compound  space group  case  method  remark  result
Mg<sub>3</sub>IrOs<sub>6</sub> intermetallic  R-3  single Ir ↔ Mg site swap, charge: 0  ML-r²SCAN  -  energy to exchange two nearby atoms 1.14 eV
AcHfAsO6  P21/m  -  ML-r²SCAN+rVV10  -  predicted band gap 3.89 eV
magnesium orthosilicate  Cmc2<sub>1</sub>  Al incorporated on the O sublattice (AlO)  ML-HSE06  further charges may be stable  transition level above valence band (0/-1) 4.61 eV
InAlAs<sub>2</sub>(110) covered by HfC  -  -  ML-r²SCAN with HSE06 band edges  this method failed a lab check  electron barrier 0.38 eV
SrPbMn<sub>2</sub>Ca<sub>5</sub> intermetallic  C222  single Mn ↔ Pb site swap, charge: 0  ML-r²SCAN+U  -  energy to exchange two nearby atoms 0.65 eV
Ba<sub>2</sub>Pd<sub>7</sub>In<sub>12</sub> intermetallic  P-6  -  ML-r²SCAN  -  plasma frequency 3.55 eV
K<sub>2</sub>B<sub>4</sub>O<sub>5</sub>(OH)<sub>4</sub>  Pbcn  (023) facet, from the bulk band edges  ML-r²SCAN  -  ionization energy 6.61 eV
barium iodide  C2/m  -  ML-r²SCAN+rVV10  without LO-TO splitting  top optical phonon 116 cm-1
Cs<sub>3</sub>Cu<sub>2</sub>Cl<sub>6</sub> (cesium copper chloride)  I4/mmm  -  ML-r²SCAN  -  bulk modulus 22.0 GPa
Ga<sub>2</sub>AsSb(001) covered by CoSi<sub>2</sub>  -  -  ML-r²SCAN  -  interface energy 1.44 J/m²
H<sub>11</sub>C<sub>9</sub>N<sub>4</sub>O<sub>4</sub>F<sub>5</sub>  C2/c  -  ML-r²SCAN+rVV10  -  mean electron mass 6.6 m_e
TiCuGe<sub>2</sub> (titanium copper germanide)  P4/mmm  (100) facet  ML-r²SCAN  -  surface energy 1.20 J/m2
holmium nickelate perovskite  Pnma  neutral O-site vacancy (VO), oxygen-rich environment  ML-r²SCAN  -  defect formation energy 2.52 eV
Zr<sub>2</sub>Pt<sub>21</sub>B<sub>6</sub> (zirconium platinum boride)  Fm-3m  -  ML-r²SCAN  -  shear modulus 56 GPa
Ba<sub>3</sub>AlP<sub>3</sub> (barium aluminum phosphide)  Cmce  -  ML-DD-r²SCANH with spin-orbit coupling  -  predicted band gap 1.60 eV
LiUSiO<sub>5</sub>  C2/m  (20-3) facet, from the bulk band edges  ML-HSE06  -  ionization energy 6.97 eV